Surrogate-model predictions:

crystal & space group & theory & remark & result \\
\hline
Al₂TeO₆ & #150 & ML-r²SCANh & - & high-frequency dielectric constant 3.40 \\
Nb(110) (Im3̄m) on ZrTe(101̄0) (P6̄m2) & - & ML-r²SCAN+rVV10 & this method failed a lab check & interfacial work of separation 2.10 J m⁻² \\
SnO₇N₂ & #44 & ML-r²SCAN+U+rVV10 & - & ΔHf -0.74 eV/atom \\
CoGa₃(100) (P4₂/mnm) on LaTe(100) (Fm3̄m) & - & ML-r²SCAN+rVV10 & this method failed a lab check & interfacial work of separation 1.55 J m⁻² \\